Estimates, from a fitted model

Columns: ML-estimated elastic constant C44 [GPa]; ML-estimated linear thermal expansion coefficient [10⁻⁶/K]; ML-estimated Debye temperature [kelvin]
Yb₀.₈₅Ca₀.₁₅Al₃: 63, 16.4, 389
InS₄Sb: 19, 13.3, 210
SrFeTeHBr₈: 7.1, 25.7, 135
MnFe₀.₁Al₁.₉O₄: 120, 5.9, 692
TiB₂Pd₂C (space group I4/mmm): 67, 8.3, 410
Ta₃In₂: 61, 8.1, 251
ScV₁₈Si₂₇: 140, 9.8, 710
MnCu (space group Pm3̄m): 90, 15.3, 357